Properties predicted by machine learning for materials that may not exist (not calculations):

ML-DFT-HSE06 gives monoclinic MgSbO2Cl in P21/m a predicted minimum vertical band gap in the presence of SOC of 4.66 eV.
ML-r2SCAN+U predicts that orthorhombic ScFeCa2O5 in Ima2 (evaluated at temperature T = 300 K) has a median phonon group velocity (heat-carrying modes) of 3.60 km/s.
ML-r2SCAN+rVV10 gives the (0001) surface of K3B6O10Br in R3m a direction-averaged surface stress (tensile positive) of -0.01 N/m.
ML-DFT-r2SCAN predicts that orthorhombic VBO4 in Cmmm has a splitting between the lowest and second-lowest conduction bands of 0.79 eV.
ML-DFT-r2SCAN gives orthorhombic Au2LaBa in Pmn21 a spin-orbit-corrected formation energy per atom of -0.83 eV/atom.
ML-r2SCAN+rVV10 gives tetragonal Ba2OF2 in I4/mmm a high-frequency edge of the phonon DOS of 427 cm-1.
ML-DFT-HSE06 predicts that rhombohedral Ni3BBrO8 in R-3m has an index of refraction of 2.01.
ML-DFT-r2SCAN predicts that orthorhombic FeZrC3 in Cmcm has a max. atomic-sphere spin moment ms of 1.46 μ_B.
ML-r2SCAN+rVV10 gives triclinic C16H18ClNO2S in P-1 an elastic modulus (E) of 13.0 GPa.
ML-DFT-r2SCAN gives trigonal WTiC in P3m1 a predicted band gap in the presence of spin-orbit coupling of 0.00 eV.
ML-DFT-r2SCAN predicts that Ra(SCN)Cl in Cm has a vibrational free energy at 100 K of 58.6 meV per atom.
ML-DFT-r2SCAN gives FeCr2SeO3 in P-4m2 (at 300 K) a lattice thermal diffusivity (D_lat) of 4.0 mm²/s.
ML-DFT-r2SCAN predicts that orthorhombic CuNaAsF10 in Pmmn has a ∂Eg/∂p of -17 meV/GPa.
ML-DFT-HSE06 gives orthorhombic NiErBaSe3 in Cmcm (remark: 4f moments left out) a net spin moment of 0.009 μB/atom.
ML-DFT-HSE06 predicts that triclinic Ge2As2S7 in P-1 has a predicted direct band gap of 3.08 eV.
ML-DFT-r2SCAN gives monoclinic Nb2Mn4O9 in P21 a P-wave velocity VP of 6.56 km/s.
ML-DFT-r2SCAN gives the (101) surface of CaCu2O4 in I41/a (from the bulk band edges) a conduction band minimum below the vacuum level of 4.39 eV.
ML-DFT-r2SCAN gives triclinic Ga4Sr6Ba9Ge6O27 in P1 a predicted derivative of the band gap with respect to ln V of 0.50 eV.
ML-DFT-r2SCAN predicts that orthorhombic Sm2CaSe4 in Pnma (evaluated at temperature T = 300 K) has a lattice thermal diffusivity (D_lat) of 1.35 mm²/s.
ML-r2SCAN+rVV10 gives trigonal MnSe2 in P-3m1 a Re(ε) at 633 nm of 4.3.
ML-DFT-r2SCAN predicts that monoclinic AlTlSi2S6 in P21 (evaluated at temperature T = 300 K) has a phonon frequency below which 90% of the heat is carried of 310 cm-1.
ML-r2SCAN shifted to the HSE06 gap gives orthorhombic LiMgN2H3 in Pnma a predicted absorption onset relative to the band gap of 0.076 eV.
ML-DFT-r2SCAN gives rhombohedral Ga4MoMg5 in R3 an interband ε2 at 3 eV of 20.6.
ML-DFT-r2SCAN predicts that La3VInMoO10 in Pm has an infrared intensity sum of 16431 km/mol.